Estimated by a model fitted to DFT

With estimated HSE06, we obtain for a nearest-neighbor Mo_Hf–Na_Hf pair in monoclinic HfO2 in #14 (remark: shallow levels aren't counted) a trap level E_t − E_v (+1/+2) of 0.44 eV.
Calculations on a nearest-neighbor B_C–Ni_i pair in 4H-SiC with ML-HSE06 yield a complex binding energy (> 0 is attractive) for B_C^{-1} + Ni_i^{+1} ⇌ (B_C–Ni_i)^{0} of 1.26 eV.
Calculations on In on O's site next to Zr on In's site in bixbyite In2O3 in Ia-3 with ML-predicted HSE06 (remark: shallow levels aren't counted) yield a trap level E_t − E_v (+2/+4) of 1.47 eV.
Calculations on N on O's site next to P on O's site in rutile SnO2 in P42/mnm with ML-estimated HSE06 yield a complex binding energy (> 0 is attractive) for N_O^{0} + P_O^{0} ⇌ (N_O–P_O)^{0} of 1.14 eV.
With ML-HSE06, we obtain for a nearest-neighbor Cl_O–Li_i pair in rutile TiO2 a complex binding energy (> 0 is attractive) for Cl_O^{+3} + Li_i^{+1} ⇌ (Cl_O–Li_i)^{+4} of -0.01 eV.
With ML-HSE06, we obtain for a nearest-neighbor Mo_Si–P_Si pair in Si2N2O in #36 a complex binding energy (> 0 is attractive) for Mo_Si^{-2} + P_Si^{-1} ⇌ (Mo_Si–P_Si)^{-3} of 0.11 eV.
Calculations on a nearest-neighbor Al_In–Cu_In pair in zinc-blende InP in #216 with ML-HSE06 yield a complex binding energy (> 0 is attractive) for neutral pair from neutral constituents of 0.05 eV.
With ML-estimated HSE06, we obtain for a nearest-neighbor Cu_Zn–P_Te pair in cubic ZnTe a complex binding energy (> 0 is attractive) for Cu_Zn^{0} + P_Te^{-1} ⇌ (Cu_Zn–P_Te)^{-1} of 0.09 eV.
With ML-estimated HSE06, we obtain for a nearest-neighbor V_Si–Cu_i pair in low quartz (SiO2) (remark: shallow levels aren't counted) a trap level E_t − E_v (0/+1) of 2.57 eV.
Calculations on a nearest-neighbor W_B–V_B pair in hexagonal BN with ML-predicted HSE06 yield a complex binding energy (> 0 is attractive) for W_B^{0} + V_B^{-1} ⇌ (W_B–V_B)^{-1} of 4.2 eV.
With ML-r²SCAN, we obtain for migration of the La interstitial in SnO in #129 (tetragonal, +3 charge state) a migration barrier of 1.06 eV.
Calculations on migration of the N interstitial in GeO2 in #152 (α-quartz, -3 charge state) with estimated r²SCAN yield a migration barrier of 1.59 eV.
Calculations on a nearest-neighbor O_N–Mn_i pair in alpha-GaN with ML-HSE06 yield a complex binding energy (> 0 is attractive) for O_N^{+1} + Mn_i^{+1} ⇌ (O_N–Mn_i)^{+2} of -0.57 eV.
Calculations on As migration by the vacancy mechanism in ZnO in P63mc (wurtzite, on O's site, paired with a vacancy of O, charge -1) with ML-r²SCAN yield a migration barrier of 2.9 eV.
With estimated HSE06, we obtain for a nearest-neighbor N_O–F_i pair in beta-Ga2O3 in #12 a complex binding energy (> 0 is attractive) for N_O^{-1} + F_i^{-1} ⇌ (N_O–F_i)^{-2} of -0.31 eV.
Calculations on a nearest-neighbor P_O–Cl_i pair in HfSiO4 in #141 with surrogate HSE06 (remark: shallow levels aren't counted) yield a trap level E_t − E_v (+4/+6) of 1.01 eV.